Surrogate-model predictions (not simulated directly):

- Cu6 O8 Sn1 (space group Fm-3m), (110) slab: ML-DFT (r2SCAN) ionization potential 5.49 eV
- CaMgGe (space group P4/nmm), (001) surface: ML-DFT (r2SCAN) ionization potential 2.23 eV
- F1 S2 Tc1 (space group Pnma), (210) slab: ML-r²SCAN+rVV10 ionization potential 6.02 eV
- N4 Na3 O12 Tl1 (space group R32), (10-11) slab: ML-r²SCAN+rVV10 ionization potential 6.26 eV
- C1 F32 Ge7 (space group I-43m), (100) slab: ML-r²SCAN+D4 ionization potential 10.27 eV
- As1 Ga1 Se1 (space group Pnma), (001) slab: ML-r²SCAN+rVV10 ionization potential 5.48 eV
- NaCu7B8O16 (space group C2/m), (120) surface: ML-DFT (r2SCAN) ionization potential 4.66 eV
- Mg1 Se1 Te1 (space group Pmn21), (120) slab: ML-DFT (r2SCAN) ionization potential 5.43 eV
- Ag2HgTiSe4 (space group Pmn21), (010) surface: ML-r²SCAN+rVV10 ionization potential 5.70 eV
- Br9 Cs3 Y2 (space group R-3c), (11-20) slab: ML-DFT (r2SCAN) ionization potential 6.53 eV
- Ac2 O7 Sn2 (space group Fd-3m), (111) slab: ML-DFT (r2SCAN) ionization potential 5.09 eV
- B2 C5 Li1 N1 (space group Pnma), (100) slab: ML-DFT (r2SCAN) ionization potential 3.25 eV
- Mg1 S8 Sr5 (space group R-3m), (10-11) slab: ML-DFT (r2SCAN) ionization potential 4.29 eV
- Cu2 Fe2 O5 (space group Pna21), (110) slab: ML-r²SCAN+U ionization potential 5.55 eV
- Ba1 Ca2 La2 O8 Th1 (space group P4/mmm), (102) slab: ML-DFT (r2SCAN) ionization potential 4.18 eV
- Ga2 Pd6 S9 (space group F222), (101) slab: ML-r²SCAN+rVV10 ionization potential 5.74 eV
- Li1 O3 Ru1 (space group R-3), (0001) slab: ML-DFT (r2SCAN) ionization potential 5.75 eV
- Be3 Te5 Zn2 (space group P41212), (101) slab: ML-DFT (r2SCAN) ionization potential 5.54 eV
- K2RaH4 (space group I4/mmm), (001) surface: ML-DFT (r2SCAN) ionization potential 3.86 eV
- O5 Sb1 V1 (space group C2/c), (101) slab: ML-DFT (r2SCAN) ionization potential 8.18 eV
- Mn2 O3 (space group Fdd2), (010) slab: ML-r²SCAN+U ionization potential 5.83 eV
- Mo7 O30 Sm7 (space group P-1), (110) slab: ML-r²SCAN+U (remark: 4f levels left out) ionization potential 4.92 eV
- Ba2 O7 V2 (space group C2/c), (011) slab: ML-DFT (r2SCAN) ionization potential 6.47 eV
- Cs2 K1 O8 Ta1 (space group I-42m), (102) slab: ML-DFT (r2SCAN) ionization potential 4.02 eV